Values estimated by a neural network for possibly hypothetical materials (not calculations):

## Ba2CrBiO in P21/m, at 300 K
ML-r2SCAN+rVV10 results
phonon thermal conductivity of the isotopically pure crystal: 2.45 W/m-K

## Ni2MnGe in Fm-3m, (100) surface
ML-r2SCAN+rVV10 results
workfunction: 4.45 eV

## MgAgAu in Imm2
ML-r²SCAN results
formation energy per atom: -0.35 eV atom⁻¹

## LaY7Si24N40 in P3m1
ML-r²SCAN results
predicted energy band gap: 2.72 eV

## amorphous In65Ge27Ga8 oxide
ML-r2SCAN+rVV10 results
remark: a learned potential made the glass
Young's modulus: 100 GPa

## Ca3SnO in Pm-3m, Y_Ca defect, in the growth that favours it most
ML-r2SCAN with HSE06 band edges results
remark: further charges may be stable
defect formation energy at mid-gap: 0.13 eV

## Fm-3m DyH2(111) on Fm-3m Rb2PbCl6(111)
ML-r2SCAN+rVV10 with HSE06 band edges results
remark: this method failed a lab check; 4f levels left out
n-type barrier height: -0.35 eV

## Ir(111)/ZnF2(110) stack
ML-r2SCAN+rVV10 with HSE06 band edges results
n-type barrier height: 2.04 eV

## CaPdBr6 in P-31c
ML-GW (G0W0 from r2SCAN) results
predicted energy band gap: 2.49 eV

## BaTiSi3O9(0001)/Te2O5(100) junction
ML-r2SCAN+rVV10 with HSE06 band edges results
valence band offset (BaTiSi3O9 relative to Te2O5): 0.08 eV

## BiCu6O8Br in P63/mmc
ML-HSE06 results
predicted energy band gap: 0.12 eV

## amorphous silicon scandium zirconium oxide (Si0.67Sc0.17Zr0.16O1.915)
ML-HSE06 results
remark: a learned potential made the glass
predicted gap with tail states: 5.56 eV